Machine-learning estimates for known or invented materials (not simulated directly):

At the ML-r²SCAN+U level, VP₂O₇ (P2₁/c) shows an effective mass of holes of 10.2 m_e. At the ML-r²SCAN+rVV10 level, Sc₂HfO₅ (Cmc2₁) shows an εs of 13.1. At the ML-r²SCAN level, GdBiTe₃ (P2₁/m) shows a shear modulus G of 12.8 GPa. At the ML-r²SCAN+U level, BaNiCoF6 (P-31c) (remark: without LO-TO splitting) shows a top zone-centre optical mode of 474 cm-1.